Approximate values from a learned model for known or invented materials

ML-HSE06 run on Ca3SiN3F (C2/c) finished: predicted Eg = 3.72 eV
ML-HSE06 run on Bi2CdF11 (Ibam) finished: predicted Eg = 0.00 eV
ML-HSE06 run on NbTaMgO6 (Cm) finished: predicted Eg = 4.57 eV
ML-HSE06 run on KTl2AsCl6 (R-3) finished: predicted Eg = 4.17 eV
ML-HSE06 run on Nd4CuB3O12 (P-1) (remark: 4f levels left out) finished: predicted Eg = 2.03 eV
ML-HSE06+D3 run on Sb3AsO6 (P-1) finished: predicted Eg = 3.77 eV
an ML model of an optimally tuned hybrid with spin-orbit coupling run on Sb2O5Se (Aem2) finished: predicted Eg = 4.41 eV
ML-HSE06 run on FrOCN (Ima2) finished: predicted Eg = 5.49 eV